Estimates for ideal, clean interfaces

{"formula": "Ti3O (10-10) [P-31c] on a Ta2C (0001) [P-3m1] substrate", "xc": "estimated r2SCAN+rVV10", "work of separation per unit area [J/m²]": 4.22}
{"formula": "Ti2GaN (0001) [P63/mmc] on an Al2O3 (0001) [R-3c] substrate", "xc": "estimated r2SCAN+rVV10", "remark": "this method failed a lab check: work of separation", "work of separation per unit area [J/m²]": 1.55}
{"formula": "W (110) [Pm-3n] on a LiNbO2 (0001) [P63/mmc] substrate", "xc": "estimated r2SCAN+rVV10", "remark": "this method failed a lab check: work of separation", "work of separation per unit area [J/m²]": 1.3}
{"formula": "Nb3Sn (111) [Pm-3n] on a SrMg2N2 (0001) [P-3m1] substrate", "xc": "estimated r2SCAN+rVV10", "remark": "this method failed a lab check: work of separation", "work of separation per unit area [J/m²]": 2.67}
{"formula": "Pnma Cr3C2(100) on Pnma CaZrO3(010)", "xc": "estimated r2SCAN+rVV10", "remark": "this method failed a lab check: work of separation", "work of separation per unit area [J/m²]": 2.23}
{"formula": "Pt(001) on RhSi(001) (FeSi structure)", "xc": "estimated r2SCAN+rVV10", "remark": "this method has passed no lab check, and failed one on pairs that react", "interface separation energy [J/m²]": 3.75}
{"formula": "BaAg5 (10-10) [P6/mmm] on a TaSb2 (20-1) [C2/m] substrate", "xc": "estimated r2SCAN+rVV10", "work of separation per unit area [J/m²]": 1.64}
{"formula": "AuZn (100) [Pm-3m] on a TaMoN (001) [P4/nmm] substrate", "xc": "estimated r2SCAN+rVV10", "work of separation per unit area [J/m²]": 2.14}
{"formula": "Sb (0001)/LiGaO2 (100) (β-NaFeO2 type)", "xc": "estimated r2SCAN+rVV10", "remark": "this method failed a lab check: a work of adhesion's change between two substrates", "interface separation energy [J/m²]": 0.73}
{"formula": "ZrB12 (100) [Fm-3m] on a Bi2SiO5 (100) [Cmc21] substrate", "xc": "estimated r2SCAN+rVV10", "remark": "this method failed a lab check: work of separation", "work of separation per unit area [J/m²]": 2.86}
{"formula": "Pt3Sn(111) on Nb2O5(110) (B-type pentoxide structure)", "xc": "estimated r2SCAN+rVV10", "remark": "this method failed a lab check: a work of adhesion's change between two substrates", "interface separation energy [J/m²]": 0.95}
{"formula": "LaCu2 (0001) [P6/mmm] on a Bi2O2Se (101) [I4/mmm] substrate", "xc": "estimated r2SCAN+rVV10", "remark": "this method failed a lab check: work of separation", "work of separation per unit area [J/m²]": 2.2}
{"formula": "TiRu (110) [Pm-3m] on a SnF3 (110) [Fm-3m] substrate", "xc": "estimated r2SCAN+rVV10", "remark": "this method failed a lab check: work of separation", "work of separation per unit area [J/m²]": 2.55}
{"formula": "Na (110)/W-terminated W2B (001) (CuAl2 type)", "xc": "estimated r2SCAN+rVV10", "remark": "this method has passed no lab check, and failed one on pairs that react", "interface separation energy [J/m²]": 1.65}
{"formula": "Ce (111)/TaSi2 (0001) (C40 type)", "xc": "estimated r2SCAN+rVV10", "remark": "this method has passed no lab check, and failed one on pairs that react", "interface separation energy [J/m²]": 3.26}
{"formula": "Cr3C (011) [Pnma] on a HfSi (110) [Pnma] substrate", "xc": "estimated r2SCAN+rVV10", "work of separation per unit area [J/m²]": 4.39}
{"formula": "YAg (111) [Pm-3m] on a BN (111)B [F-43m] substrate", "xc": "estimated r2SCAN+rVV10", "remark": "this method failed a lab check: work of separation", "work of separation per unit area [J/m²]": 3.59}
{"formula": "SrNbO3 (010) [Pnma] on a SrMg2Sb2 (0001) [P-3m1] substrate", "xc": "estimated r2SCAN+rVV10", "remark": "this method failed a lab check: work of separation", "work of separation per unit area [J/m²]": 1.36}
{"formula": "Fddd TiSi2(010) on Fm-3m SrF2(110)", "xc": "estimated r2SCAN+rVV10", "remark": "this method failed a lab check: work of separation", "work of separation per unit area [J/m²]": 0.62}
{"formula": "TiSe (10-10) [P63/mmc] on an AuZn (110) [Pm-3m] substrate", "xc": "estimated r2SCAN+rVV10", "work of separation per unit area [J/m²]": 1.03}
{"formula": "Pd3Sn (111) [Pm-3m] on a Zn2PN3 (100) [Cmc21] substrate", "xc": "estimated r2SCAN+rVV10", "remark": "this method failed a lab check: work of separation", "work of separation per unit area [J/m²]": 1.43}
{"formula": "Ti2AlN (0001) [P63/mmc] on a BiAlO3 (11-20) [R3c] substrate", "xc": "estimated r2SCAN+rVV10", "remark": "this method failed a lab check: work of separation", "work of separation per unit area [J/m²]": 4.62}
{"formula": "RhTe (10-10) [P63/mmc] on a RuP2 (101) [Pnnm] substrate", "xc": "estimated r2SCAN+rVV10", "remark": "this method failed a lab check: work of separation", "work of separation per unit area [J/m²]": 1.46}
{"formula": "MgPd (100) [Pm-3m] on a Ti2GaN (10-10) [P63/mmc] substrate", "xc": "estimated r2SCAN+rVV10", "work of separation per unit area [J/m²]": 2.11}
{"formula": "PtAl (110) [P213] on an YB6 (110) [Pm-3m] substrate", "xc": "estimated r2SCAN+rVV10", "work of separation per unit area [J/m²]": 3.15}
{"formula": "PtCoO2 (0001) [R-3m] on a MnTe (0001) [P63/mmc] substrate", "xc": "estimated r2SCAN+rVV10", "remark": "this method failed a lab check: work of separation", "work of separation per unit area [J/m²]": 2.98}
{"formula": "Pbam Ru5Si3(010) on Cmcm SrSn(001)", "xc": "estimated r2SCAN+rVV10", "work of separation per unit area [J/m²]": 1.97}
{"formula": "Cu3Sn (100) [Pmmn] on an InPS4 (100) [I-4] substrate", "xc": "estimated r2SCAN+rVV10", "remark": "this method failed a lab check: work of separation", "work of separation per unit area [J/m²]": 0.73}
{"formula": "TiO (20-1) [C2/m] on a Mg2Si (111) [Fm-3m] substrate", "xc": "estimated r2SCAN+rVV10", "remark": "this method failed a lab check: work of separation", "work of separation per unit area [J/m²]": 1.1}
{"formula": "Cu2SiS3 (010) [Cc] on a Mg2Si (110) [Fm-3m] substrate", "xc": "estimated r2SCAN+rVV10", "work of separation per unit area [J/m²]": 0.95}
{"formula": "Th3P4 (110) [I-43d] on a CrSi2 (10-10) [P6222] substrate", "xc": "estimated r2SCAN+rVV10", "work of separation per unit area [J/m²]": 3.12}
{"formula": "Ti (0001) [P63/mmc] on a TaB (001) [Cmcm] substrate", "xc": "estimated r2SCAN+rVV10", "work of separation per unit area [J/m²]": 5.39}